## Ba2HgAs2 in Cmc21, (100) surface, from the bulk band edges
ML-HSE06 results
ionisation energy: 3.5 eV

## Sr2BaSi2O7 (100) surface in P-421m, from the bulk band edges
ML-HSE06 results
ionisation energy: 7.5 eV